Estimated by a model fitted to DFT

surrogate r2SCAN+rVV10 gives orthorhombic AlGaN2(100) [wurtzite (11-20)] on a rhombohedral CaCO3(10-14) substrate a work of separation (WoS) of 1.18 J m⁻².

surrogate r2SCAN+rVV10 predicts that cubic TmAu(110) on a hexagonal WSe2(0001) substrate (remark: this method failed a lab check: work of separation) has a work of separation (WoS) of 1.08 J m⁻².

surrogate r2SCAN+rVV10 predicts that Cu3Au-type PaIr3(100) on a bcc W(100) substrate has a work of separation (WoS) of 5.84 J m⁻².

surrogate r2SCAN+rVV10 gives hexagonal Pd2Si(0001) on a cubic BP(111)B substrate (remark: this method failed a lab check: work of separation) a work of separation (WoS) of 2.58 J m⁻².

surrogate r2SCAN+rVV10 gives TiSi2(010) [Fddd] on a monoclinic TiO(001) substrate a work of separation (WoS) of 2.38 J m⁻².

surrogate r2SCAN+rVV10 predicts that tetragonal Ta2Ni(211) on a rhombohedral RbHoSe2(10-14) substrate (remark: this method failed a lab check: work of separation) has a work of separation (WoS) of 1.57 J m⁻².

surrogate r2SCAN+rVV10 gives cubic Fe(110) on a β-Mn-type Mo3Al2C(110) substrate a work of separation (WoS) of 4.08 J m⁻².

surrogate r2SCAN+rVV10 predicts that WC-type ZrTe(10-10) on a cubic C(111) substrate (remark: this method failed a lab check: work of separation) has a work of separation (WoS) of 2.19 J m⁻².

surrogate r2SCAN+rVV10 gives Mo(110) on MgB-terminated aluminium diboride-structured MgB2(10−14) (remark: this method has passed no lab check, and failed one on pairs that react) an interfacial cleavage energy of 3.29 J m⁻².

surrogate r2SCAN+rVV10 predicts that Al(111) on TaN-terminated TaN(0001) (ε-TaN type) (remark: this method has passed no lab check, and failed one on pairs that react) has an interfacial cleavage energy of 2.25 J m⁻².

surrogate r2SCAN+rVV10 predicts that hexagonal TiB2(10-12) on a MoSi2-type OsAl2(001) substrate (remark: this method failed a lab check: work of separation) has a work of separation (WoS) of 3.8 J m⁻².

surrogate r2SCAN+rVV10 gives orthorhombic Ca3GeO(121) on a cubic CdTe(100) substrate a work of separation (WoS) of 1.05 J m⁻².

surrogate r2SCAN+rVV10 gives Mn5Si3-type Y5Si3(0001) on a rock-salt InTe(111) substrate a work of separation (WoS) of 2.22 J m⁻².

surrogate r2SCAN+rVV10 gives monoclinic TiO(001) on a cubic Co2MnSi(211) substrate a work of separation (WoS) of 2.96 J m⁻².

surrogate r2SCAN+rVV10 predicts that cubic YIr2(100) on a cubic RbI(110) substrate (remark: this method failed a lab check: work of separation) has a work of separation (WoS) of 0.7 J m⁻².

surrogate r2SCAN+rVV10 predicts that bcc Ta(110) on an orthorhombic FeAl6(111) substrate has a work of separation (WoS) of 3.82 J m⁻².

surrogate r2SCAN+rVV10 gives I41/amd YSi2(101) on C2/m NbSb2(10-1) a work of separation (WoS) of 1.54 J m⁻².

surrogate r2SCAN+rVV10 gives fcc Cu(110) on an orthorhombic BaZnF4(010) substrate (remark: this method failed a lab check: work of separation) a work of separation (WoS) of 0.51 J m⁻².

surrogate r2SCAN+rVV10 gives L12 NbIr3(111) on a monoclinic MoO2(100) substrate a work of separation (WoS) of 2.79 J m⁻².

surrogate r2SCAN+rVV10 gives cubic MgAg(111) on an orthorhombic RuB2(110) substrate a work of separation (WoS) of 2.44 J m⁻².

surrogate r2SCAN+rVV10 predicts that P4/mmm CuAu(101) on Fm-3m BaO(100) (remark: this method failed a lab check: work of separation) has a work of separation (WoS) of 0.76 J m⁻².

surrogate r2SCAN+rVV10 gives AlB2-type ThNi2(10-11) on a hexagonal TaB2(10-11) substrate a work of separation (WoS) of 3.21 J m⁻².

surrogate r2SCAN+rVV10 predicts that Be(0001) on Sr-terminated orthorhombic perovskite-structured SrSnO3(010) (remark: this method failed a lab check: a work of adhesion's change between two substrates) has an interfacial cleavage energy of 0.99 J m⁻².

surrogate r2SCAN+rVV10 gives cubic LaRh2(110) on a cubic Si(110) substrate (remark: this method failed a lab check: work of separation) a work of separation (WoS) of 3.72 J m⁻².